Estimates, from a fitted model

For each compound: ML-estimated bulk modulus [GPa]; ML-estimated thermal conductivity κ [W/m·K]
KY6Pt3: 53 1.9
Yb₂MoGe₂O₁₀: 138 3.3
Ni0.7Ir0.3: 243 57
P₂Te₃: 27.5 1.6
WBr₂O₈: 24.6 1.6
Tb2Al3: 76 12
BaGd2Al2O7: 155 2.7
Zn1.62Mg0.3Ti1.04O4 (Fd-3m): 167 2.6
aluminum indium carbide Al₂InC: 99 38
KRu2O2 (I4/mmm): 78 6.3
ytterbium osmium germanide YbOs₄Ge₁₂: 145 3.2
calcium terbium oxide CaTb₂O₄: 119 2.0
In4Hg2MoSe10: 32.8 0.72
copper molybdenum sulfide CuMoS₄: 34.5 4.0
Sm1.72Bi0.28Ir2O7: 195 2.9
PbBO₂I: 33.6 1.1
CErRh: 165 12
As₅Ho: 62 2.1
niobium carbide Nb₅C₆: 290 42
Ti-Mn-Nb compound TiMnNb (Im-3m): 169 20
tantalum nickel nitride Ta₃Ni₂N: 273 11
GaCl₃O₉: 21.6 2.2
LaBPt₃: 163 29
Rh-Ta compound Rh₅Ta₄: 250 9